Estimated by a model fitted to DFT

estimated DFT-r2SCAN predicts that migration of the Ar interstitial in tetragonal zirconia (net charge 0) has a migration barrier of 1.28 eV.
estimated DFT-r2SCAN predicts that migration of the Zn interstitial in diamond-cubic carbon (net charge 0) has a migration barrier of 1.24 eV.
ML-estimated DFT-r2SCAN gives migration of the Se_F–V_F pair in fluorite-type calcium fluoride (net charge 0) a migration barrier of 2.09 eV.
ML-DFT-r2SCAN gives migration of the La_Ga–V_Ga pair in zinc-blende gallium phosphide (triply negative) a migration barrier of 2.49 eV.
surrogate DFT-r2SCAN gives Nb migration by the interstitial mechanism in BAs (F-43m) (zinc-blende, charge +3) a migration barrier of 2.55 eV.
estimated DFT-r2SCAN gives migration of the Sb_Ti–V_Ti pair in anatase titanium dioxide (triply negative) a migration barrier of 2.67 eV.
estimated DFT-r2SCAN predicts that La migration by the interstitial mechanism in YF3 (Pnma) (orthorhombic, charge +3) has a migration barrier of 1.96 eV.
estimated DFT-r2SCAN gives migration of the Co interstitial in rutile germanium dioxide (doubly positive) a migration barrier of 0.48 eV.
ML-predicted DFT-r2SCAN predicts that migration of the Ba_Zn–V_Zn pair in wurtzite zinc oxide (doubly negative) has a migration barrier of 1.58 eV.
ML-predicted DFT-r2SCAN gives H migration by the interstitial mechanism in NiSi (Pnma) (orthorhombic) a migration barrier of 0.57 eV.
ML-estimated DFT-r2SCAN gives migration of the I interstitial in zinc-blende aluminum arsenide (triply positive) a migration barrier of 1.82 eV.
ML-predicted DFT-r2SCAN gives migration of the Zr interstitial in bixbyite scandium oxide (net charge +4) a migration barrier of 2.31 eV.
estimated DFT-r2SCAN predicts that migration of the Te_O–V_O pair in tetragonal tin monoxide (doubly positive) has a migration barrier of 1.88 eV.
surrogate DFT-r2SCAN gives migration of the Te interstitial in polar orthorhombic hafnium oxide (net charge 0) a migration barrier of 1.23 eV.
surrogate DFT-HSE06 gives migration of the Te_N–V_N pair in wurtzite gallium nitride (doubly positive) a migration barrier of 4.46 eV.
ML-estimated DFT-HSE06 predicts that migration of the Ba_Si–V_Si pair in diamond-cubic silicon (doubly negative) has a migration barrier of 2.72 eV.
ML-predicted DFT-HSE06 gives migration of the Pt interstitial in ordered zinc-blende In0.5Ga0.5As (doubly positive) a migration barrier of 0.85 eV.
surrogate DFT-r2SCAN gives migration of the As interstitial in ordered ferroelectric Hf0.5Zr0.5O2 (singly positive) a migration barrier of 1.29 eV.
surrogate DFT-r2SCAN predicts that migration of the Al_N–V_N pair in rock-salt titanium nitride has a migration barrier of 3.82 eV.
ML-estimated DFT-r2SCAN gives S migration by the interstitial mechanism in Y2O3 (Ia-3) (bixbyite, charge 0) a migration barrier of 1.32 eV.
surrogate DFT-r2SCAN predicts that migration of the Ge interstitial in wurtzite beryllium oxide (net charge +4) has a migration barrier of 2.67 eV.
ML-estimated DFT-HSE06 gives W migration by the vacancy mechanism in SiC (P63mc) (4H, on Si's site, paired with a vacancy of Si, charge 0) a migration barrier of 5.5 eV.
estimated DFT-HSE06 predicts that migration of the As_S–V_S pair in zinc-blende ZnS (singly positive) has a migration barrier of 1.97 eV.
ML-DFT-HSE06 gives migration of the Hf interstitial in zinc-blende ZnSe (singly positive) a migration barrier of 1.52 eV.